Formula & Space group & Functional & Distance to the next conduction band [eV] \\
\hline
Cs2ErGaBr6 & R-3 & ML-r2SCAN+rVV10 & 0.27 \\
rhombohedral LaNaSeS & R3m & ML-r2SCAN+rVV10 & 1.53 \\
NLi4C2LiO4 & P21/c & ML-r2SCAN+rVV10 & 0.02 \\
monoclinic W₆Mo₂ZrSe₁₂S₆ & C2 & ML-r2SCAN+rVV10 & 0.15 \\
monoclinic RbC₄O₃N₂H₄Cl & P2₁/c & ML-r²SCAN & 0.01 \\
Na2CdSiSe2S2 & Fmm2 & ML-r²SCAN & 1.16 \\
orthorhombic LiNa₂CsO₂ & Pnnm & ML-r2SCAN+rVV10 & 0.75 \\
trigonal K₂PtO₆H₆ & P-3 & ML-r2SCAN+rVV10 & 0.33 \\
orthorhombic HgTa₆Ba₃O₁₉ & Pccn & ML-r²SCAN & 0.05 \\
orthorhombic CsRbCO₃ & Ibca & ML-r²SCAN & 0.96 \\
orthorhombic PO₂SbF₆ & Cmmm & ML-r2SCAN+rVV10 & 0.60 \\
Li3NbTe4 & P-43m & ML-r²SCAN & 0.04 \\